Surrogate-model predictions

Q: What does ML-HSE06 give for Zr on Mg's site next to interstitial Mn in MgO (Fm-3m)?
A: The binding energy for E_F = E_v + E_g/2 (isolated defects minus complex) is -0.64 eV.

Task: estimate the estimated HSE06 result for substitutional B on the Zr site neighboring substitutional N on the O site in ordered Hf₀.₅Zr₀.₅O₂ (Pc, monoclinic) (ordered alloy phase).
Answer: binding energy for (B(Zr)–N(O))•••••• formed from B(Zr)• + N(O)••••• (isolated defects minus complex) 4.39 eV

Task: estimate the ML-HSE06 result for C on F's site next to Y on Ca's site in CaF2 (Fm-3m).
Answer: binding energy for (C(F)–Y(Ca))• formed from C(F)× + Y(Ca)• (isolated defects minus complex) 0.52 eV

Task: estimate the ML-HSE06 result for La on Y's site next to Zr on Y's site in cubic Y2O3 (Ia-3).
Answer: binding energy for (La(Y)–Zr(Y))•• formed from La(Y)• + Zr(Y)• (isolated defects minus complex) -0.04 eV

Task: estimate the ML-HSE06 result for substitutional Nb on the Hf site neighboring a vacant O site in hafnon (HfSiO₄).
Answer: binding energy for neutral pair from neutral constituents (isolated defects minus complex) 0.66 eV

Q: What does ML-HSE06 give for substitutional Nb on the Si site neighboring H in an interstitial position in α-quartz SiO₂?
A: The binding energy for n-type limit, E_F = E_c (isolated defects minus complex) is -0.11 eV.

Q: What does ML-predicted HSE06 give for substitutional In on the Ga site neighboring substitutional Sb on the Ga site in GaAs?
A: The binding energy for n-type limit, E_F = E_c (isolated defects minus complex) is -0.02 eV.

Task: estimate the estimated HSE06 result for substitutional As on the Ga site neighboring substitutional Hf on the Ga site in beta-Ga₂O₃.
Answer: binding energy for Fermi level at the host's own trapped hole's level (isolated defects minus complex) -0.62 eV